| Crystal | Space group | Theory | Direct-transition absorption coefficient α(589 nm) [per μm] |
|---|---|---|---|
| Rb2PuF6 | Immm | ML-r2SCAN shifted to the HSE06 gap | 0 |
| AcTlO₃ | P6₃22 | ML-r2SCAN+rVV10 shifted to the HSE06 gap | 0 |
| Pb₂TlRbCs₃F₉ | Pm | ML-r2SCAN shifted to the HSE06 gap + SOC | 0 |
| Cs3K2HgBr9 | P-3m1 | ML-r2SCAN shifted to the HSE06 gap | 14 |
| CdAl₃S₅ | P4/nmm | ML-r2SCAN+rVV10 shifted to the HSE06 gap | 0 |
| V₂BaTeO₈ | C2/m | ML-r2SCAN shifted to the HSE06 gap | 0 |
| CrMnSbF₉ | I2₁2₁2₁ | ML-r2SCAN+U shifted to the HSE06 gap | 0 |
| tribarium tungstate | Cc | ML-r2SCAN shifted to the HSE06 gap | 0 |